{"compound": "Hf1 Mg5 N5", "space_group": "C2/m, no. 12", "system": "Hf and Mg on each other's sites, charge: 0", "method": "ML-r2SCAN", "formation energy of a pair of neighbouring anti-site defects [eV]": 0.5}
{"compound": "TiV3Ru4", "space_group": "Pmmm", "system": "Ru and Ti on each other's sites, charge: 0", "method": "ML-r2SCAN", "formation energy of a pair of neighbouring anti-site defects [eV]": 0.2}
{"compound": "Nb1 Os1 Sb1", "space_group": "Pnma, no. 62", "system": "Sb and Os on each other's sites, charge: 0", "method": "ML-r2SCAN", "formation energy of a pair of neighbouring anti-site defects [eV]": 2.2}
{"compound": "Hf1 Sc5", "space_group": "Amm2, no. 38", "system": "Sc and Hf on each other's sites, charge: 0", "method": "ML-r2SCAN", "formation energy of a pair of neighbouring anti-site defects [eV]": 0.2}